Surrogate-model predictions

| formula | theory | remark | work of separation W_sep [J m⁻²] |
|---|---|---|---|
| Pm-3m VIr3(111) on I4/mmm Gd2BiO2(001) | estimated r2SCAN+rVV10 | - | 3.51 |
| β-MoTe2(001) grown on tetragonal HfO2(101) | estimated r2SCAN+rVV10 | this method failed a lab check: work of separation | 0.47 |
| fluorite-type PrH2(110) grown on chalcopyrite MgGeP2(110) | estimated r2SCAN+rVV10 | this method failed a lab check: work of separation | 1.79 |
| α-MoB(001) grown on orthorhombic PtGeSe(010) | estimated r2SCAN+rVV10 | this method failed a lab check: work of separation | 1.65 |
| P-3m1 La2O3(0001) on R-3m KErS2(0001) | estimated r2SCAN+rVV10 | - | 0.28 |
| CrB-type NiB(111) grown on rhombohedral NaLuS2(10-14) | estimated r2SCAN+rVV10 | this method failed a lab check: work of separation | 0.73 |
| cubic SrF2(110) grown on orthorhombic KNbO3(100) | estimated r2SCAN+rVV10 | - | 0.42 |
| face-centered cubic Ag(111) grown on cubic LaPb3(110) | estimated r2SCAN+rVV10 | - | 1.45 |